{"formula": "zinc selenide (110) covered by diplatinum silicide", "xc": "ML-r²SCAN", "interface energy [J/m²]": 1.25}
{"formula": "gallium arsenide (110) covered by CuGa₂", "xc": "ML-r²SCAN", "interface energy [J/m²]": 0.79}
{"formula": "indium phosphide (100) covered by yttrium dodecaboride", "xc": "ML-r²SCAN", "interface energy [J/m²]": 1.40}
{"formula": "Hf2Au on 6H-SiC(0001)", "xc": "ML-r²SCAN", "interface energy [J/m²]": 1.42}
{"formula": "β-Ga₂O₃(010) covered by TaNi₂", "xc": "ML-r²SCAN", "interface energy [J/m²]": 1.29}
{"formula": "indium phosphide (110) covered by Ti₃Ga", "xc": "ML-r²SCAN", "interface energy [J/m²]": -0.41}
{"formula": "HfIr3 on InGaP2(110)", "xc": "ML-r²SCAN", "interface energy [J/m²]": 0.41}
{"formula": "NbPt2 on CdS(0001)", "xc": "ML-r²SCAN", "interface energy [J/m²]": 1.13}
{"formula": "YTe on Ge(001)", "xc": "ML-r²SCAN", "interface energy [J/m²]": 0.10}
{"formula": "indium phosphide (100) covered by ZrNi", "xc": "ML-r²SCAN", "interface energy [J/m²]": -0.70}
{"formula": "aluminum antimonide (001) covered by Ta₂Co", "xc": "ML-r²SCAN", "interface energy [J/m²]": 0.88}
{"formula": "gallium nitride (000-1) covered by Y₅Si₃", "xc": "ML-r²SCAN", "interface energy [J/m²]": 0.26}
{"formula": "ScH2 on InAlAs2(110)", "xc": "ML-r²SCAN", "interface energy [J/m²]": 0.40}
{"formula": "CoAl on diamond(001)", "xc": "ML-r²SCAN", "interface energy [J/m²]": 4.06}
{"formula": "Ta on InAlP2(001)", "xc": "ML-r²SCAN", "interface energy [J/m²]": -0.18}
{"formula": "zinc oxide (10-10) covered by PdPb₂", "xc": "ML-r²SCAN", "interface energy [J/m²]": 0.94}
{"formula": "IrGa on InGaP2(001)", "xc": "ML-r²SCAN", "interface energy [J/m²]": 0.63}
{"formula": "indium arsenide (100) covered by MgIr₂", "xc": "ML-r²SCAN", "interface energy [J/m²]": 0.69}
{"formula": "AlGaSb₂(001) covered by Hf₃Rh₅", "xc": "ML-r²SCAN", "interface energy [J/m²]": 0.62}
{"formula": "Ni5Ga3 on β-Ga2O3(010)", "xc": "ML-r²SCAN", "interface energy [J/m²]": 1.69}
{"formula": "zinc sulfide (001) covered by MgPd", "xc": "ML-r²SCAN", "interface energy [J/m²]": 0.29}
{"formula": "c-BN(110) covered by ScPd₂Ga", "xc": "ML-r²SCAN", "interface energy [J/m²]": 3.10}
{"formula": "silicon(100) covered by BaSi₆, with segregated Ba", "xc": "ML-r²SCAN", "interface energy [J/m²]": 0.12}
{"formula": "YS on Si(111), with segregated Ga", "xc": "ML-r²SCAN", "interface energy [J/m²]": 0.45}
{"formula": "diamond(100) covered by Ti₂Ga", "xc": "ML-r²SCAN", "interface energy [J/m²]": 2.99}
{"formula": "ErPt2 on AlGaSb2(001)", "xc": "ML-r²SCAN", "interface energy [J/m²]": 0.30}
{"formula": "gallium arsenide (100) covered by Au₂Ga", "xc": "ML-r²SCAN", "interface energy [J/m²]": 0.53}
{"formula": "diamond(100) covered by ScPd₃", "xc": "ML-r²SCAN", "interface energy [J/m²]": 4.20}
{"formula": "α-Ga₂O₃(0001) covered by lanthanum monotelluride", "xc": "ML-r²SCAN", "interface energy [J/m²]": -2.54}
{"formula": "SiGe(100) covered by Zr₂Ni", "xc": "ML-r²SCAN", "interface energy [J/m²]": -0.74}
{"formula": "boron arsenide (110) covered by molybdenum disilicide", "xc": "ML-r²SCAN", "interface energy [J/m²]": 2.07}
{"formula": "gallium nitride (10-10) covered by MoIr₃", "xc": "ML-r²SCAN", "interface energy [J/m²]": 2.44}